| Crystal | Space group | Case | Theory | Remark | Result |
|---|---|---|---|---|---|
| InK2RuO4 | I-4m2 | - | ML-r2SCAN meta-GGA | - | hole eff. mass 5 m_0 |
| CsVO(SO4)2 | P212121 | Cr on V's site | ML-r²SCAN with HSE06 band edges | further charges may be stable | (1+/0) donor level above the valence band 1.2 eV |
| Rb3Ag2GaS4 | Pna21 | Ba on Ag's site | ML-HSE06 hybrid DFT | further charges may be stable | (0/1−) acceptor level above the valence band 2.7 eV |
| amorphous Er2Hf2O7/InP heterojunction | - | - | ML-r²SCAN with hybrid band edges | a learned potential made the glass; this method failed a lab check; 4f levels left out | CBO (Er2Hf2O7 − InP) 2.6 eV |
| monolayer GaS on Zr(0001) | - | - | ML-r²SCAN+rVV10 | - | work per unit area to rigidly separate the interface 5.7 J/m² |
| CsAsSe2 | Pbca | W-on-As substitution | ML-DD-RSH-CAM | further charges may be stable | (0/1−) acceptor level above the valence band 2.0 eV |
| AcScO3 | P21/c | neutral Sc vacancy, Sc-rich | ML-r2SCAN meta-GGA | - | defect formation enthalpy ΔHf 13.3 eV |
| MnRhIn | P4/nmm | Rh_i migration, path: the easiest | ML-r²SCAN on a learned potential's paths | - | E_mig 0.7 eV |
| LiYO2 | P6_3mc | (10-10) surface plane | ML-r2SCAN meta-GGA | - | E_vac − E_VBM 5.0 eV |
| TiSiS4 | Cmc2_1 | (010) surface plane | ML-r²SCAN+rVV10 | - | E_vac − E_VBM 5.8 eV |
| Ca(001) in contact with GaN(10−10) | - | - | ML-r²SCAN+rVV10 with HSE06 band edges | - | n-type Schottky barrier height 1.1 eV |
| trigonal NiTe2(0001)/orthorhombic NaAlF4(010) stack | - | - | ML-r²SCAN+rVV10 with HSE06 band edges | this method failed a lab check | n-type Schottky barrier height 4.3 eV |
| enargite-type Cu3PSe4 | - | Tb-on-Cu substitution | ML-HSE06 hybrid DFT | further charges may be stable; 4f levels left out | (1+/0) donor level above the valence band 0.7 eV |
| Na2Mg2O3 | Imm2 | - | ML-r2SCAN meta-GGA | - | predicted band gap 2.8 eV |
| K2Pt2Ge | P-3m1 | - | ML-r2SCAN meta-GGA | - | heat of formation -0.3 eV atom⁻¹ |
| Mo2N/O-terminated diamond(111) contact | - | - | ML-r2SCAN meta-GGA | - | specific interfacial energy -3.8 J/m² |
| Li4ScHf2N5 | P-1 | - | ML-r2SCAN meta-GGA | - | predicted band gap 1.8 eV |
| lanthanum-silicon-boron-phosphorus glass (62 at.% La, 13 at.% Si, 5 at.% B and 20 at.% P) | - | - | ML-r2SCAN meta-GGA | a learned potential made the glass; the modulus is about 15% above a fully relaxed glass's | Young's modulus E 45 GPa |
| La2CoGe2 | C2/m | - | ML-r2SCAN meta-GGA | - | compression modulus 65 GPa |
| amorphous tin-germanium-selenium (16 at.% Sn, 10 at.% Ge and 74 at.% Se) | - | - | ML-r2SCAN meta-GGA | a learned potential made the glass | static relative permittivity 11 |
| CaB2O4 | P63 | (10-10) surface | ML-r2SCAN meta-GGA | - | adsorption energy E_ads of O at the r2SCAN level 2.1 eV |
| NbRh/InP(001) contact | - | - | ML-r²SCAN with HSE06 band edges | this method failed a lab check | n-type Schottky barrier height 0.4 eV |
| GaFe2BO6 | P2_1 | temperature: 300 | ML-r2SCAN meta-GGA | - | lattice contribution to the thermal conductivity at 300 K (directional average, single isotope per element, r2SCAN + BTE) 7 W/m·K |
| amorphous Nb74La13Pb7Fe6 oxide | - | - | ML-r²SCAN+rVV10 | a learned potential made the glass | Young's modulus E 66 GPa |
| Zn5TeSe4 | P3m1 | - | ML-r²SCAN+rVV10 | - | hole eff. mass 0.6 m_0 |
| hexagonal BN(0001)/tetragonal CuGaSe2(110) | - | - | ML-r²SCAN+rVV10 with HSE06 band edges | - | VBO (BN − CuGaSe2) -1.2 eV |
| Mg4NiPd9Pb | P2/m | one nickel and one magnesium atom with their lattice sites swapped, charge: 0 | ML-r2SCAN meta-GGA | - | E_f (close antisite pair) 0.2 eV |
| Eu/AlN(0001) contact | - | - | ML-r²SCAN with HSE06 band edges | this method failed a lab check | n-type Schottky barrier height 1.8 eV |
| MnNi | P4/mmm | Mn and Ni on each other's sites, charge: 0 | ML-r2SCAN meta-GGA | - | E_f (close antisite pair) 1.4 eV |
| HfNi3 | R-3m | (10-11) surface plane | ML-r2SCAN meta-GGA | - | workfunction 4.4 eV |
| Pt2IrO6 | P-3m1 | - | ML-r2SCAN meta-GGA | without LO-TO splitting | top zone-centre optical mode 633 cm-1 |
| KMn4BiO10 | P1 | - | ML-HSE06 hybrid DFT | - | optical dielectric constant 5.1 |